Output of a DFT surrogate for known or invented materials (not first-principles results).

Task: estimate the ML-r²SCAN result for cubic Zr3Sc2Ga2Ir9Au4 [#221].
Answer: reflectance at 550 nm 51.0 %

Q: What does ML-r²SCAN give for orthorhombic Co4IrPt4 [#65]?
A: The reflectance at 550 nm is 66.9 %.

Q: What does ML-r²SCAN give for tetragonal V2NbZn [#123]?
A: The reflectance at 550 nm is 57.7 %.

Task: estimate the ML-r²SCAN result for Ca2IrPtSn4 [Amm2].
Answer: reflectance at 550 nm 47.5 %

Q: What does ML-r2SCAN+rVV10 give for monoclinic Sc4GeAs2Te [#10]?
A: The reflectance at 550 nm is 40.2 %.

Task: estimate the ML-r2SCAN+rVV10 result for monoclinic Y4HfOSe2 [#10].
Answer: reflectance at 550 nm 41.3 %

Task: estimate the ML-r²SCAN result for Y4LiAg3 [Pmmm].
Answer: reflectance at 550 nm 41.7 %

Task: estimate the ML-r²SCAN result for tetragonal YCuIn2 [#139].
Answer: reflectance at 550 nm 63.6 %

Q: What does ML-r²SCAN give for orthorhombic Sr7Sn8Pd10Rh [#63]?
A: The reflectance at 550 nm is 51.8 %.

Q: What does ML-r²SCAN give for YCoNi4 [P-6m2]?
A: The reflectance at 550 nm is 62.2 %.

Q: What does ML-r²SCAN give for hexagonal PmAuHg [#189]?
A: The reflectance at 550 nm is 56.3 %.

Task: estimate the ML-r²SCAN result for monoclinic Ti5Ga5Ni3Pt2 [#8].
Answer: reflectance at 550 nm 53.9 %

Task: estimate the ML-r²SCAN result for orthorhombic NaLu3NiAg3B2Pt6 [#38].
Answer: reflectance at 550 nm 54.0 %

Q: What does ML-r²SCAN give for Ti5Ir6Zn [Immm]?
A: The reflectance at 550 nm is 54.8 %.

Q: What does ML-r²SCAN give for trigonal HfTiZn6Ir2 [#156]?
A: The reflectance at 550 nm is 53.0 %.

Task: estimate the ML-r²SCAN result for tetragonal Ba4Mn3N3 [#123].
Answer: reflectance at 550 nm 31.0 %

Q: What does ML-r²SCAN give for Mn3Cd7 [C2/m]?
A: The reflectance at 550 nm is 63.5 %.

Q: What does ML-r²SCAN give for cubic La3PtC4 [#200]?
A: The reflectance at 550 nm is 40.5 %.

Q: What does ML-r2SCAN+rVV10 give for monoclinic Y6SbS5 [#12]?
A: The reflectance at 550 nm is 31.9 %.

Task: estimate the ML-r²SCAN result for orthorhombic Ti2MnIn2Co11 [#59].
Answer: reflectance at 550 nm 57.8 %

Task: estimate the ML-r2SCAN+rVV10 result for rhombohedral Hf2AsO2 [#166].
Answer: reflectance at 550 nm 30.5 %

Task: estimate the ML-r²SCAN result for ScRuRhGe [F-43m].
Answer: reflectance at 550 nm 49.2 %

Task: estimate the ML-r²SCAN result for monoclinic Ca2Ir2Ge [#15].
Answer: reflectance at 550 nm 43.7 %

Task: estimate the ML-r²SCAN result for Zr2Nb2Al3 [P6/mmm].
Answer: reflectance at 550 nm 58.6 %

Task: estimate the ML-r²SCAN result for Nb2RuIrP2O2 [P-4m2].
Answer: reflectance at 550 nm 46.5 %

Task: estimate the ML-r²SCAN result for rhombohedral Sr3Pd2Cu7 [#166].
Answer: reflectance at 550 nm 54.4 %

Q: What does ML-r²SCAN give for NiPdGe2 [Pmn21]?
A: The reflectance at 550 nm is 55.7 %.

Task: estimate the ML-r²SCAN result for tetragonal SrCuAuFe2 [#129].
Answer: reflectance at 550 nm 57.1 %

Q: What does ML-r2SCAN+U give for orthorhombic AgNiPdO4 [#74]?
A: The reflectance at 550 nm is 30.4 %.

Task: estimate the ML-r²SCAN result for CaZn2Ag [Cmmm].
Answer: reflectance at 550 nm 73.0 %

Task: estimate the ML-r²SCAN result for tetragonal LaSb3O3 [#125].
Answer: reflectance at 550 nm 40.2 %

Q: What does ML-r²SCAN give for MgMoCoP2 [I-4m2]?
A: The reflectance at 550 nm is 45.5 %.